ordered ZnGa0.8Al0.2 [Pmmn, no. 59]; ML-r²SCAN; electrical resistivity times electron mean free path (ρ·λ) for transport along the best axis: 9.2 ×10⁻¹⁶ Ω m²